Properties predicted by machine learning.

| compound | functional | remark | electron injection barrier [eV] |
|---|---|---|---|
| VNi2Ga on AlAs(001) | ML-r2SCAN with HSE06 band edges | this method failed a lab check | 0.79 |
| La3In in contact with α-Ga2O3(11-20) | ML-r2SCAN with HSE06 band edges | this method failed a lab check | 0.20 |